copper(111) bonded to lithium fluoride (001) (rock salt structure) / ML-r²SCAN+rVV10 with HSE06 band edges / n-type Schottky barrier: 6.43 eV